Values estimated by a neural network for possibly hypothetical materials (not first-principles results).

With ML-DFT-r2SCAN, we obtain for LaMg2Cu4 (I4/mmm) an interband ε2 at 1.25 eV of 30.9.
Calculations on LaBRhGaC (P4/nmm) with ML-DFT-r2SCAN yield an interband ε2 at 1.25 eV of 21.5.
With ML-DFT-r2SCAN, we obtain for YAl2Au4In (R-3m) an interband ε2 at 1.25 eV of 34.5.
Calculations on LaRh4Si6 (I-42m) with ML-DFT-r2SCAN yield an interband ε2 at 1.25 eV of 11.4.
Calculations on Al2Hf5N3 (R-3m) with ML-DFT-r2SCAN yield an interband ε2 at 1.25 eV of 28.2.
Calculations on TeCaNiGa (R3m) with ML-r2SCAN+rVV10 yield an interband ε2 at 1.25 eV of 9.4.
With ML-DFT-r2SCAN, we obtain for Ba2Hf2NbNi9P6 (I-4) an interband ε2 at 1.25 eV of 23.1.
Calculations on TiPtCu (I4mm) with ML-DFT-r2SCAN yield an interband ε2 at 1.25 eV of 19.5.
Calculations on Pd8Ga2Te (C2/m) with ML-DFT-r2SCAN yield an interband ε2 at 1.25 eV of 24.4.
Calculations on YHf3Mn3Co9Ge5 (P-3m1) with ML-DFT-r2SCAN yield an interband ε2 at 1.25 eV of 17.5.
Calculations on V2Ti2Ge (R-3m) with ML-DFT-r2SCAN yield an interband ε2 at 1.25 eV of 30.7.
Calculations on Mg7Ni15B14Ir (Fm-3m) with ML-DFT-r2SCAN yield an interband ε2 at 1.25 eV of 29.2.
With ML-DFT-r2SCAN, we obtain for Ba2Sc2InAgSn5 (P4mm) an interband ε2 at 1.25 eV of 21.1.
Calculations on La2YRh4Zn3 (P-4m2) with ML-DFT-r2SCAN yield an interband ε2 at 1.25 eV of 28.0.
Calculations on ScMoCr6 (Pmm2) with ML-DFT-r2SCAN yield an interband ε2 at 1.25 eV of 29.8.
Calculations on Ti7Al11VCu7Ir7 (P1) with ML-DFT-r2SCAN yield an interband ε2 at 1.25 eV of 32.7.